Note: every value here is a machine-learned estimate of the named method's result; none was calculated or measured. Some random noise has been added.

For the Ir(111)-on-Pd2Si(11-21) (Fe2P structure) interface carrying a sheet density of 1.9e14 F atoms per cm² (remark: this method has passed no lab check, and failed one on pairs that react), estimated r2SCAN+rVV10 gives the relaxed film-substrate work of separation as about 3.0 J/m².
We report the estimated r2SCAN+rVV10 work of adhesion (energy per area to part the interface into relaxed surfaces, leaving the impurity where the energy is lower) for the TiN(001)/CaF2(110) (fluorite structure) junction incorporating H at a coverage of 0.61 ML (remark: this method failed a lab check: a work of adhesion's change between two substrates) as 0.3 J/m².
Applied to the GaN2V complex in silicon, estimated HSE06 gives the total complex binding energy (summed formation energies of the neutral constituents minus that of the neutral cluster) as about 6.0 eV.
Q: What is the estimated HSE06 neutral binding energy (referenced to the two isolated neutral defects, positive if pairing is favoured) for the nearest-neighbour configuration of Zr substituting for Ge and the Hf_i defect in SiGe? A: 1.9 eV.
We consider interstitial Cu directly beside Au occupying one B site in BN (P63/mmc), for which the estimated HSE06 pair binding energy (energy of the isolated neutral defects minus that of the neutral pair) is 5.4 eV.
Q: What is the estimated HSE06 neutral complex binding energy for an interstitial Au atom taken up by an empty S lattice site in bulk 2H-MoS2? A: 2.4 eV.
Estimated r2SCAN energy of segregation (dopant at the optimal interface site minus dopant in the semiconductor) for P occupying one Si site sitting between the Ga film and the Si(110) surface (remark: an idealized interface): -1.2 eV.
The estimated HSE06 value of the neutral complex binding energy for a single Cl atom replacing Ge adjacent to substitutional Br in Ge (Fd-3m) is 2.15 eV.
The pair binding strength (energy by which the neutral pair lies below its separate neutral constituents) for one Hf atom in place of a host Si atom adjacent to substitutional F on the Si site in SiGe, according to estimated HSE06, is 1.9 eV.
The estimated r2SCAN result for the interface segregation energy (lowest-energy interface site minus semiconductor bulk site) of an interface between amorphous PrYO3 and Ge(001) containing the Au_i defect (remark: an idealized interface; a learned potential made the glass) is -2.3 eV.
For reference, the estimated HSE06 neutral-state binding energy for a complex of the S_O substitutional defect and substitutional Se on the O site at nearest-neighbour separation in SiO2 (P3221) is -0.59 eV.
